ML-r2SCAN+rVV10 predicts that the Pt(111)/ML PtTe$_2$ junction has a unrelaxed work of separation of 1.79 J/m².
ML-r2SCAN+rVV10 predicts that the VTe$_2$/ML BiOI junction has a unrelaxed work of separation of 0.23 J/m².
ML-r2SCAN+rVV10 predicts that monolayer HfS2 on Ta(111) has a unrelaxed work of separation of 2.43 J/m².
ML-r2SCAN+rVV10 gives monolayer MoS2 on NiSi2(110) a unrelaxed work of separation of 0.37 J/m².
ML-r2SCAN+rVV10 gives monolayer WSe2 on TaC(100) a unrelaxed work of separation of 0.60 J/m².
ML-r2SCAN+rVV10 predicts that monolayer Bi2Se3 on MoSi2(110) has a unrelaxed work of separation of 1.21 J/m².
ML-r2SCAN+rVV10 gives the Re(10$\bar{1}$0)/ML h-BN junction a unrelaxed work of separation of 0.72 J/m².
ML-r2SCAN+rVV10 gives the HfTe$_2$/ML α-In$_2$Se$_3$ (octahedral In down) junction a unrelaxed work of separation of 0.29 J/m².
ML-r2SCAN+rVV10 gives monolayer ZrS3 on TaN(100) a unrelaxed work of separation of 3.92 J/m².
ML-r2SCAN+rVV10 predicts that the Re(0001)/ML h-BN junction has a unrelaxed work of separation of 0.89 J/m².
ML-r2SCAN+rVV10 predicts that the AuIn$_2$(111)/ML BiOBr junction has a unrelaxed work of separation of 0.28 J/m².
ML-r2SCAN+rVV10 gives monolayer antimonene on Co(10-10) a unrelaxed work of separation of 2.33 J/m².
ML-r2SCAN+rVV10 gives the Mo(100)/ML SnO junction a unrelaxed work of separation of 2.40 J/m².
ML-r2SCAN+rVV10 predicts that the Zn(10$\bar{1}$0)/ML α-In$_2$Se$_3$ (tetrahedral In down) junction has a unrelaxed work of separation of 0.31 J/m².
ML-r2SCAN+rVV10 gives the Mg(10$\bar{1}$0)/ML MoS$_2$ junction a unrelaxed work of separation of 0.66 J/m².
ML-r2SCAN+rVV10 gives the NiAl(110)/ML GeSe junction a unrelaxed work of separation of 1.50 J/m².
ML-r2SCAN+rVV10 predicts that the Zr(0001)/ML Bi$_2$Te$_3$ junction has a unrelaxed work of separation of 3.52 J/m².
ML-r2SCAN+rVV10 gives monolayer InSe on NbN(100) a unrelaxed work of separation of 1.52 J/m².
ML-r2SCAN+rVV10 predicts that the Hf(10$\bar{1}$0)/ML Sb$_2$Te$_3$ junction has a unrelaxed work of separation of 4.42 J/m².
ML-r2SCAN+rVV10 predicts that the PdTe$_2$/ML HfS$_2$ junction has a unrelaxed work of separation of 0.24 J/m².
ML-r2SCAN+rVV10 gives the PtTe$_2$/ML PbI$_2$ junction a unrelaxed work of separation of 0.19 J/m².
ML-r2SCAN+rVV10 gives monolayer MoTe2 on MoSi2(110) a unrelaxed work of separation of 0.92 J/m².
ML-r2SCAN+rVV10 predicts that the Re(0001)/ML PdS$_2$ junction has a unrelaxed work of separation of 3.47 J/m².
ML-r2SCAN+rVV10 predicts that the Zn(0001)/ML WSe$_2$ junction has a unrelaxed work of separation of 0.43 J/m².